Compound  Symmetry  System  Theory  Result
RbLiY2Fe2H12  C2  temperature: 300  ML-r2SCAN  Tr(κL)/3 of the isotopically pure material at 300 K (BTE, r2SCAN functional) 4.2 W/m·K
Mg6ReAg5S4  Amm2  -  ML-r2SCAN+rVV10  plasma frequency ωp 3.14 eV